A fitted model's guesses for known or invented materials (not simulated directly):

compound, symmetry, case, functional, remark, result
orthorhombic TiTa₃C, Pmn2₁, (010)-oriented surface, ML-PBEsol, -, E_surf 2.83 J/m^2
amorphous La14Te54Si32, -, -, ML-r2SCAN, a learned potential made the glass, static k value 14.7
monoclinic Zn₉Sb₄As₂, C2/m, (110)-oriented surface, ML-r2SCAN+rVV10, -, E_surf 0.55 J/m^2
NbGa3 on Ge(001), -, -, ML-r2SCAN with HSE06 band edges, this method failed a lab check, n-type Schottky barrier height 0.54 eV